Estimates for ideal, clean interfaces

{"formula": "rhombohedral InSe (0001)/SrMg₂Bi₂ (0001)", "xc": "surrogate r2SCAN+rVV10", "work of separation [J/m²]": 0.3}
{"formula": "Ta₂N (0001)/PtIn₂ (111)", "xc": "surrogate r2SCAN+rVV10", "work of separation [J/m²]": 2.99}
{"formula": "W₂B (211)/Ca₃SnO (110)", "xc": "surrogate r2SCAN+rVV10", "remark": "this method failed a lab check: work of separation", "work of separation [J/m²]": 1.65}
{"formula": "Zr (0001)/VB₂ (101̄1)", "xc": "surrogate r2SCAN+rVV10", "work of separation [J/m²]": 4.62}
{"formula": "Fd-3m Bi2Ir2O7(100) on P4132 Ta3Al2C(100)", "xc": "surrogate r2SCAN+rVV10", "work of separation [J/m²]": 4.97}
{"formula": "CuSe₂ (010)/Ni₂Si (001)", "xc": "surrogate r2SCAN+rVV10", "work of separation [J/m²]": 2.11}
{"formula": "Co₂Si (001)/monoclinic HfO₂ (101̄)", "xc": "surrogate r2SCAN+rVV10", "remark": "this method failed a lab check: work of separation", "work of separation [J/m²]": 1.44}
{"formula": "TaSi₂ (0001)/As₂S₃ (010)", "xc": "surrogate r2SCAN+rVV10", "remark": "this method failed a lab check: work of separation", "work of separation [J/m²]": 1.35}
{"formula": "DyH₂ (110)/Dy (0001)", "xc": "surrogate r2SCAN+rVV10", "work of separation [J/m²]": 1.65}
{"formula": "BaZnOS (011)/Sr₂NI (0001)", "xc": "surrogate r2SCAN+rVV10", "work of separation [J/m²]": 0.64}
{"formula": "β-Co (111)/CoAl (110)", "xc": "surrogate r2SCAN+rVV10", "work of separation [J/m²]": 4.35}
{"formula": "V₅Si₃ (110)/MgAu (110)", "xc": "surrogate r2SCAN+rVV10", "work of separation [J/m²]": 2.79}
{"formula": "TiN (100)/SrTl (110)", "xc": "surrogate r2SCAN+rVV10", "work of separation [J/m²]": 1.05}
{"formula": "HoTl (110)/RbTbSe₂ (101̄4)", "xc": "surrogate r2SCAN+rVV10", "remark": "this method failed a lab check: work of separation", "work of separation [J/m²]": 0.84}
{"formula": "Zr₃Te (110)/RuS₂ (100)", "xc": "surrogate r2SCAN+rVV10", "remark": "this method failed a lab check: work of separation", "work of separation [J/m²]": 3.85}
{"formula": "La (001)/TaN-terminated ε-TaN-structured TaN (112̄1)", "xc": "surrogate r2SCAN+rVV10", "remark": "this method has passed no lab check, and failed one on pairs that react", "work of separation [J/m²]": 2.91}
{"formula": "Mo₂C (010)/AgGaSe₂ (101)", "xc": "surrogate r2SCAN+rVV10", "remark": "this method failed a lab check: work of separation", "work of separation [J/m²]": 2.15}
{"formula": "Mg (101̄0)/KLaS₂ (101̄4)", "xc": "surrogate r2SCAN+rVV10", "remark": "this method failed a lab check: work of separation", "work of separation [J/m²]": 0.47}
{"formula": "Au (001)/Al-terminated Ti₂AlC (0001)", "xc": "surrogate r2SCAN+rVV10", "remark": "this method has passed no lab check, and failed one on pairs that react", "work of separation [J/m²]": 3.14}
{"formula": "F-43m BN(100) on Cmcm DyCl3(001)", "xc": "surrogate r2SCAN+rVV10", "work of separation [J/m²]": 0.71}
{"formula": "Sb (0001)/HfS₂ (0001)", "xc": "surrogate r2SCAN+rVV10", "remark": "this method failed a lab check: work of separation", "work of separation [J/m²]": 0.3}
{"formula": "Fm-3m LaSe(100) on P63/mmc SrIn2P2(10-10)", "xc": "surrogate r2SCAN+rVV10", "remark": "this method failed a lab check: work of separation", "work of separation [J/m²]": 0.64}
{"formula": "Ti₃Al (0001)/NdB₆ (111)", "xc": "surrogate r2SCAN+rVV10", "work of separation [J/m²]": 3.76}
{"formula": "Fm-3m Al(111) on I4/m Zr5Te4(110)", "xc": "surrogate r2SCAN+rVV10", "work of separation [J/m²]": 1.15}